Estimated by a model fitted to DFT

- rhombohedral RbTbSe2(10-11) with a tetragonal AlInP2(112) [zincblende (110)] overlayer: estimated r2SCAN+rVV10 interface separation energy 0.41 J m-2
- hexagonal GaN(10-10) with a cubic ZrC(100) overlayer: estimated r2SCAN+rVV10 (remark: this method failed a lab check: work of separation) interface separation energy 1.92 J m-2
- P63/mmc Co(10-10) on Pm-3m LaZn(110): estimated r2SCAN+rVV10 interface separation energy 3.22 J m-2
- tetragonal NiF2(100) with an orthorhombic YSi(111) overlayer: estimated r2SCAN+rVV10 (remark: this method failed a lab check: work of separation) interface separation energy 1.03 J m-2
- cubic Ca3SnO(110) with a trigonal GeO2(01-11) overlayer: estimated r2SCAN+rVV10 interface separation energy 2.98 J m-2
- tetragonal SrGa4(112) with a monoclinic Ir4Si5(001) overlayer: estimated r2SCAN+rVV10 interface separation energy 2.34 J m-2
- Ca(001) bonded to YB2(10−11) (aluminium diboride type): estimated r2SCAN+rVV10 (remark: this method has passed no lab check, and failed one on pairs that react) work of interfacial separation per unit area 1.71 J m-2
- Pm-3m BaSnO3(110) on I4/m Ba2CaWO6(110): estimated r2SCAN+rVV10 interface separation energy 1.08 J m-2
- cubic SrF2(111) with a tetragonal AgYTe2(101) overlayer: estimated r2SCAN+rVV10 interface separation energy 0.48 J m-2
- orthorhombic CaZrO3(100) with a fluorite-type PtIn2(110) overlayer: estimated r2SCAN+rVV10 (remark: this method failed a lab check: work of separation) interface separation energy 0.94 J m-2
- tetragonal WSi2(001) with a β-WP2(021) overlayer: estimated r2SCAN+rVV10 interface separation energy 2.22 J m-2
- I-42m V3S(110) on Pm-3m Cu3Au(110): estimated r2SCAN+rVV10 interface separation energy 2.74 J m-2
- orthorhombic AuSn4(010) with a cubic LaPt2(111) overlayer: estimated r2SCAN+rVV10 interface separation energy 2.26 J m-2
- tetragonal Cr5B3(112) with an orthorhombic TiGe2(111) overlayer: estimated r2SCAN+rVV10 interface separation energy 4.09 J m-2
- spinel MgIn2S4(100) with a tetragonal Sr4As2O(001) overlayer: estimated r2SCAN+rVV10 interface separation energy 0.85 J m-2
- P6/mmm LaZn5(10-10) on I-42d ZnGeP2(101): estimated r2SCAN+rVV10 (remark: this method failed a lab check: work of separation) interface separation energy 2.15 J m-2
- tetragonal Zr3Si(100) with an orthorhombic ScGe(010) overlayer: estimated r2SCAN+rVV10 interface separation energy 2.65 J m-2
- fcc Ag(110) with a rhombohedral SrSn2As2(0001) overlayer: estimated r2SCAN+rVV10 interface separation energy 1.03 J m-2
- cubic YH2(110) with an orthorhombic PtSi(101) overlayer: estimated r2SCAN+rVV10 interface separation energy 2.28 J m-2
- La(001) bonded to LiTaO3(11−20) (lithium niobate type): estimated r2SCAN+rVV10 (remark: this method failed a lab check: a work of adhesion's change between two substrates) work of interfacial separation per unit area 1.72 J m-2
- tetragonal Zr5Te4(110) with an orthorhombic Ti6Ge5(010) overlayer: estimated r2SCAN+rVV10 interface separation energy 1.49 J m-2
- cubic GaSb(110) with a cubic RbCaF3(100) overlayer: estimated r2SCAN+rVV10 interface separation energy 0.31 J m-2
- hexagonal Ta3AlC2(0001) with an orthorhombic Ni2Ge(001) overlayer: estimated r2SCAN+rVV10 interface separation energy 4.86 J m-2
- hcp Lu(0001) with an orthorhombic Mo2C(101) overlayer: estimated r2SCAN+rVV10 interface separation energy 4.27 J m-2
- P63/mcm Sc5Si3(10-10) on Fm-3m ScAs(100): estimated r2SCAN+rVV10 interface separation energy 1.94 J m-2
- CrB-type NiB(010) with a cubic ZrC(100) overlayer: estimated r2SCAN+rVV10 interface separation energy 2.5 J m-2
- hexagonal PrBr3(10-11) with a cubic PdCu3(110) overlayer: estimated r2SCAN+rVV10 (remark: this method failed a lab check: work of separation) interface separation energy 0.74 J m-2
- grossite CaAl4O7(110) with a monoclinic TiS3(001) overlayer: estimated r2SCAN+rVV10 interface separation energy 0.43 J m-2
- tetragonal BiOCl(001) with a cubic BaTe(100) overlayer: estimated r2SCAN+rVV10 interface separation energy 0.26 J m-2
- pyrochlore La2Sn2O7(100) with an orthorhombic ZrGe2(001) overlayer: estimated r2SCAN+rVV10 (remark: this method failed a lab check: work of separation) interface separation energy 2.22 J m-2
- tetragonal Ni3P(110) with a B27-TiB(001) overlayer: estimated r2SCAN+rVV10 interface separation energy 4.58 J m-2
- Fm-3m Co2MnGe(110) on Fd-3m Si(110): estimated r2SCAN+rVV10 (remark: this method failed a lab check: work of separation) interface separation energy 3.49 J m-2